Estimated by a model fitted to DFT

When the Na_Cu–Y_Cu complex in cuprite copper(I) oxide is calculated with ML-predicted hybrid DFT (HSE06), the binding energy (positive if they attract) (Na_Cu(0) + Y_Cu(0) → Na_Cu–Y_Cu(0)) is 0.14 eV.

When As on Si's site next to interstitial Li in alpha-quartz SiO2 (P3221) is calculated with ML-predicted hybrid DFT (HSE06), the binding energy (positive if they attract) (As_Si(-1) + Li_i(-1) → As_Si–Li_i(-2)) is 0.74 eV.

When N on Si's site next to Sr on Si's site in β-Si3N4 (P63/m) is calculated with ML-estimated hybrid DFT (HSE06), the binding energy (positive if they attract) (N_Si(0) + Sr_Si(-2) → N_Si–Sr_Si(-2)) is 1.8 eV.

When the Cl_As–Si_Ga complex in zinc-blende gallium arsenide (F-43m, no. 216) is calculated with ML-estimated hybrid DFT (HSE06), the binding energy (positive if they attract) (Cl_As(+2) + Si_Ga(+1) → Cl_As–Si_Ga(+3)) is -0.8 eV.

When the Mn_Si–Sb_Si complex in hafnon (hafnium silicate) is calculated with ML-predicted hybrid DFT (HSE06), the binding energy (positive if they attract) (between neutral defects) is 2.84 eV.

When the As_O–Mg_Al complex in sapphire (aluminum oxide) is calculated with ML-predicted hybrid DFT (HSE06), the binding energy (positive if they attract) (As_O(+1) + Mg_Al(-1) → As_O–Mg_Al(0)) is 0.68 eV.

When Al on Si's site next to interstitial K in ZrSiO4 (I41/amd) is calculated with estimated hybrid DFT (HSE06), the binding energy (positive if they attract) (Al_Si(0) + K_i(+1) → Al_Si–K_i(+1)) is 0.35 eV.

When the Ga_Zr–Cuᵢ complex in monoclinic zirconium dioxide is calculated with surrogate hybrid DFT (HSE06), the binding energy (positive if they attract) (Ga_Zr(-1) + Cu_i(-1) → Ga_Zr–Cu_i(-2)) is 0.56 eV.

We ran ML-hybrid DFT (HSE06) on Be on Ga's site next to Zr on Ga's site in wurtzite GaN (P63mc) and found that its binding energy (positive if they attract) (Be_Ga(-1) + Zr_Ga(+1) → Be_Ga–Zr_Ga(0)) is 0.6 eV.

We ran ML-estimated hybrid DFT (HSE06) on the Cl_Si–Hᵢ complex in 4H-silicon carbide and found that its binding energy (positive if they attract) (Cl_Si(+1) + H_i(+1) → Cl_Si–H_i(+2)) is 1.69 eV.

When Ag on Zn's site next to Si on S's site in zinc-blende ZnS (F-43m) is calculated with surrogate hybrid DFT (HSE06), the binding energy (positive if they attract) (Ag_Zn(0) + Si_S(+1) → Ag_Zn–Si_S(+1)) is 1.81 eV.

We ran estimated hybrid DFT (HSE06) on the B_Ge–Se_Ge complex in germanium-I and found that its binding energy (positive if they attract) (B_Ge(-1) + Se_Ge(+2) → B_Ge–Se_Ge(+1)) is 0.41 eV.

We ran ML-estimated hybrid DFT (HSE06) on the Lu_Sr–Mg_Sr complex in tetragonal STO and found that its binding energy (positive if they attract) (between neutral defects) is -0.09 eV.

When the Ca_Al–Feᵢ complex in wurtzite aluminum nitride (P6₃mc, no. 186) is calculated with estimated hybrid DFT (HSE06), the binding energy (positive if they attract) (Ca_Al(-1) + Fe_i(0) → Ca_Al–Fe_i(-1)) is 0.35 eV.

We ran surrogate hybrid DFT (HSE06) on the Mg_Zn–Te_O complex in wurtzite zinc oxide and found that its binding energy (positive if they attract) (Mg_Zn(0) + Te_O(0) → Mg_Zn–Te_O(0)) is -0.11 eV.

When the B_Mg–Se_O complex in rock-salt magnesium oxide is calculated with surrogate hybrid DFT (HSE06), the binding energy (positive if they attract) (Fermi level at mid-gap) is 1.53 eV.

When the Na_Hf–V_O complex in baddeleyite-type hafnia is calculated with ML-estimated hybrid DFT (HSE06), the binding energy (positive if they attract) (Fermi level at mid-gap) is 2.48 eV.

When the Sn_C–Fᵢ complex in carbon (Fd-3m, no. 227) is calculated with ML-hybrid DFT (HSE06), the binding energy (positive if they attract) (Fermi level at the conduction band's bottom) is 0.04 eV.

We ran surrogate hybrid DFT (HSE06) on the F_O–Clᵢ complex in bromellite (beryllium oxide) and found that its binding energy (positive if they attract) (F_O(+1) + Cl_i(0) → F_O–Cl_i(+1)) is 0.97 eV.

We ran estimated hybrid DFT (HSE06) on the C_O–Sb_Al complex in rhombohedral perovskite LAO and found that its binding energy (positive if they attract) (C_O(+6) + Sb_Al(+2) → C_O–Sb_Al(+8)) is -2.2 eV.

We ran ML-estimated hybrid DFT (HSE06) on Zn on Zr's site next to interstitial Cu in HfZrO4 (Pc) (an ordered alloy) and found that its binding energy (positive if they attract) (Zn_Zr(+1) + Cu_i(+2) → Zn_Zr–Cu_i(+3)) is 0.82 eV.

We ran ML-estimated hybrid DFT (HSE06) on interstitial Fe next to interstitial H in zinc-blende SiGe (F-43m) (an ordered alloy) and found that its binding energy (positive if they attract) (Fermi level at the conduction band's bottom) is 0.42 eV.

We ran ML-predicted hybrid DFT (HSE06) on the P_S–Zn_Mo complex in molybdenite (molybdenum disulphide) (P6₃/mmc, no. 194) and found that its binding energy (positive if they attract) (P_S(-1) + Zn_Mo(0) + h⁺ → P_S–Zn_Mo(0)) is 1.12 eV.

When interstitial Mn next to interstitial Ni in diamond cubic Si (Fd-3m) is calculated with estimated hybrid DFT (HSE06), the binding energy (positive if they attract) (Mn_i(+2) + Ni_i(0) → Mn_i–Ni_i(+2)) is 0.22 eV.

We ran surrogate hybrid DFT (HSE06) on the S_N–Se_N complex in cubic boron nitride and found that its binding energy (positive if they attract) (Fermi level at mid-gap) is -0.97 eV.

When the Si_Ga–W_Ga complex in zinc-blende gallium antimonide is calculated with ML-hybrid DFT (HSE06), the binding energy (positive if they attract) (Si_Ga(+1) + W_Ga(0) → Si_Ga–W_Ga(+1)) is 0.04 eV.

We ran surrogate hybrid DFT (HSE06) on the C_Ga–Hᵢ complex in β-gallium(III) oxide and found that its binding energy (positive if they attract) (C_Ga(+1) + H_i(+1) + 2 e⁻ → C_Ga–H_i(0)) is 1.85 eV.

We ran estimated hybrid DFT (HSE06) on molybdenum substituting for tungsten paired with the vanadium interstitial in tungstenite (tungsten disulfide) (P6₃/mmc, no. 194) and found that its binding energy (positive if they attract) (between neutral defects) is 0.09 eV.

We ran surrogate hybrid DFT (HSE06) on the Cl_Te–Ni_Zn complex in sphalerite zinc telluride and found that its binding energy (positive if they attract) (Cl_Te(+1) + Ni_Zn(-1) → Cl_Te–Ni_Zn(0)) is 0.75 eV.

When Li on In's site next to O on P's site in zinc-blende InP (F-43m) is calculated with estimated hybrid DFT (HSE06), the binding energy (positive if they attract) (Fermi level at mid-gap) is 1.41 eV.

We ran estimated hybrid DFT (HSE06) on the Sc_In–V_In complex in bixbyite indium(III) oxide and found that its binding energy (positive if they attract) (Sc_In(0) + v_In(+1) → Sc_In–v_In(+1)) is 0.47 eV.

We ran ML-predicted hybrid DFT (HSE06) on the Mg_Ti–Cᵢ complex in anatase titanium dioxide (I4₁/amd, no. 141) and found that its binding energy (positive if they attract) (Mg_Ti(-2) + C_i(+1) → Mg_Ti–C_i(-1)) is 0.6 eV.